Estimated by a model fitted to DFT

m-ZrO2, 1NN complex of a single Ba atom replacing Zr with F occupying one O site
functional: ML-predicted HSE06
binding energy (positive if they attract) (Ba_Zr(0) + F_O(+1) → Ba_Zr–F_O(+1)): 0.61 eV

ferroelectric orthorhombic HfO2, Lu_Hf-N_O pair
functional: ML-predicted HSE06
pair binding energy at total charge 0: 0.26 eV

α-Al2O3, substitutional Se on the O sublattice beside a Ga_O substitution
functional: ML-predicted HSE06
binding energy (positive if they attract) (Ga_O(+5) + Se_O(+2) → Ga_O–Se_O(+7)): -1.64 eV

GaP, diffusing Co interstitials, q = +1, zinc-blende
functional: ML-estimated r2SCAN
energy barrier for diffusion (excluding formation): 0.64 eV

β-Ga2O3, nearest-neighbour pair of Y substituting for Ga and one Mo atom in place of a host Ga atom
functional: ML-HSE06
binding energy (positive if they attract) (Fermi level at the conduction band's bottom): 0.07 eV

4H-SiC, Ni_i(+2)
functional: ML-HSE06
migration barrier: 2.38 eV

C (space group Fd-3m), Co_i-H_i pair
functional: estimated HSE06
remark: shallow levels aren't counted
+2/+1 ionization level above the VBM: 0.02 eV

wurtzite GaN (space group P63mc), Hf_Ga-Sb_Ga pair
functional: surrogate HSE06
equilibrium binding energy at mid-gap: -0.85 eV

bixbyite In2O3 (space group Ia-3), Ti in place of one In atom beside La in place of one In atom
functional: ML-HSE06
binding energy associated with La_In(+1) + Ti_In(+1) → La_In–Ti_In(+2): 0 eV

fcc Ag, Pd(Ag) diffusing via V(Ag)
functional: ML-predicted r2SCAN
migration barrier: 0.72 eV

silicon, Pd on the Si site paired with a Li interstitial
functional: ML-predicted HSE06
remark: shallow levels aren't counted
0/-1 transition level relative to the CBM (downward): 0.22 eV

ZrSiO4 (space group I41/amd), V_Zr-C_i pair
functional: ML-predicted HSE06
energy gain upon v_Zr(-4) + C_i(+4) → v_Zr–C_i(0): 6.7 eV

zinc-blende GaAs, vacancy-mediated C_As (V_As partner), q = -2
functional: ML-r2SCAN
migration barrier: 2.55 eV

zinc-blende AlAs, nearest-neighbor pair of zirconium in place of one aluminum atom and zinc substituting for aluminum
functional: surrogate HSE06
stabilization energy of the pair in Zn_Al(-1) + Zr_Al(+1) → Zn_Al–Zr_Al(0): 0.4 eV

wurtzite AlN, complex of tin replacing an aluminum atom and a titanium atom occupying an aluminum site
functional: ML-estimated HSE06
charge-conserving binding energy for Sn_Al(0) + Ti_Al(0) → Sn_Al–Ti_Al(0): 0.66 eV

α-quartz SiO2 (space group P3221), Sn_Si-V_O pair
functional: ML-estimated HSE06
remark: shallow levels aren't counted
location of ε(-1/-2) above the valence band edge: 7.49 eV

rutile GeO2, Ge-site Cd with an adjacent Ge vacancy carrying total charge -6
functional: estimated r2SCAN
diffusion barrier: 2.51 eV

Hf0.5Zr0.5O2 in hafnia's polar orthorhombic form, with Hf and Zr in alternate (001) planes, Ti on Zr's site next to interstitial F
functional: ML-predicted HSE06
remark: shallow levels aren't counted
+1/0 level relative to the VBM: 0.74 eV

cubic Y2O3 (space group Ia-3), complex of Ta in place of one Y atom and an extra, interstitial Li atom
functional: estimated HSE06
remark: shallow levels aren't counted
location of ε(+2/+1) above the valence band edge: 4.48 eV

wurtzite ZnO, single C interstitial adjacent to substitutional Nb on the Zn site
functional: ML-estimated HSE06
energy gain upon Nb_Zn(+2) + C_i(+1) → Nb_Zn–C_i(+3): 0.03 eV

bulk hexagonal BN, nearest-neighbour pair of Co at an interstitial site and the Be_B substitutional defect
functional: estimated HSE06
binding energy (positive if they attract) (Fermi level at the conduction band's bottom): 0.28 eV

ZrN, Pt on the N site paired with a N vacancy, rock-salt
functional: estimated r2SCAN
migration barrier: 3.96 eV

β-Si3N4, 1NN complex of C at a site normally held by Si with B at a site normally held by Si
functional: ML-HSE06
binding energy (positive if they attract) (Fermi level at mid-gap): 0.07 eV